Surrogate-model predictions for known or invented materials (not simulated directly):

Crystal & Space group & Case & Functional & Result \\
\hline
La$_3$O$_{12}$RbTa$_4$ & P4/mmm & (211) surface & ML-r²SCAN & E$_{surf}$ 1.2 J m-2 \\
BaIn$_2$O$_{10}$Si$_3$ & P2$_1$/m & (001) surface, from the bulk band edges & ML-r²SCAN & VBM depth below vacuum 7.0 eV \\